crystal & symmetry & method & estimated band gap [eV] \\
\hline
Ag₈Zn₂Ga & C2/m & ML-r2SCAN & 0.00 \\